Neural-network predictions for possibly hypothetical materials (not first-principles results):

compound & symmetry & case & method & remark & result \\
\hline
HfCrGe (hafnium chromium germanide) & Im-3m & - & ML-r2SCAN, quasi-harmonic to first order & - & mean linear thermal expansion coefficient at room temperature from r2SCAN 10.2 ppm/K \\
Ho$_{3}$Ti$_{3}$Sn$_{2}$Pb$_{2}$O$_{20}$ & P-1 & - & ML-HSE & 4f levels left out & estimated E$_{g}$ 1.09 eV \\
YLuTa$_{6}$O$_{18}$ (yttrium lutetium tantalum oxide) & P2$_{1}$/c & interstitial H (H$_{i}$) & an ML model of the study of a defect (r2SCAN, against HSE06's band edges, with one trapped carrier's self-interaction removed) & further charges may be stable & mid-gap defect formation energy in the most favourable chemical-potential limit -0.08 eV \\
Ba2ZrO4 & P42/ncm & - & ML-r²SCAN & - & bulk elastic modulus 113 GPa \\